Please note that all values here are machine-learned estimates of the indicated method's results, not actual calculations or measurements. Some random noise has been added.

If ML-r2SCAN is used for an extra Ag atom between lattice sites placed at the Zr5Ge3-on-Ge(110) interface (remark: an idealized interface), the resulting interfacial segregation energy is about -1.91 eV.
In ML-r2SCAN+rVV10, the work of separation (relaxed, with the impurity staying on whichever surface gives the lower energy) associated with Ir(111) deposited over C at a coverage of 1/4 ML on VN(001) (remark: this method has passed no lab check, and failed one on pairs that react) is 1.87 J m-2.
Within ML-HSE06, the binding energy (positive if they attract) (between neutral defects) for a vacancy of Si next to Bi on Si's site in α-quartz SiO2 (P3221) comes to about 6.81 eV.
Checked the ML-HSE06 pairing energy for neutral pair from neutral constituents (> 0 is attractive) for a nearest-neighbor Au_Si–Na_Hf pair in zircon-type HfSiO4 and got 1.41 eV.
Going by ML-r2SCAN, the best-site segregation energy (interface minus semiconductor interior) for Ga occupying one Si site at the Si(110) face beneath a layer of Os (hcp) (remark: an idealized interface) should be -1.00 eV.
We report the ML-r2SCAN relaxed separation work for an interface holding 6.6 F atoms per square nanometre between La(111) and Al-terminated Ti3AlC2(0001) (remark: not checked against measurements) as 1.5 J m-2.
[ML-HSE06] The Eb for neutral defects (positive = bound) for substitutional aluminum next to chromium in an interstitial position (Al_C–Crᵢ) in diamond (carbon) is 6.2 eV.
The predicted work of separation (relaxed, with the impurity staying on whichever surface gives the lower energy) for the Nb(110)/polar orthorhombic hafnia-type HfO2(210) stack with H impurities at 8.8e14 cm⁻² between the layers (remark: not checked against measurements), using ML-r2SCAN, is 0.9 J m-2.
The predicted association energy (positive = bound) for neutral defects for the Fe-Li pair (Fe<sub>Si</sub>–Li<sub>i</sub>) in zinc blende Si<sub>0.5</sub>Ge<sub>0.5</sub> (F-43m, cubic, ordered mixed crystal), using ML-HSE06, is 1.1 eV.
ML-r2SCAN | N at a site normally held by Si sitting between the amorphous Ti0.8B0.2O1.63N0.18 film and the SiGe(100) surface (remark: an idealized interface; a learned potential made the glass) | segregation energy (best interface site versus semiconductor bulk, negative values favour pile-up) | -1.91 eV
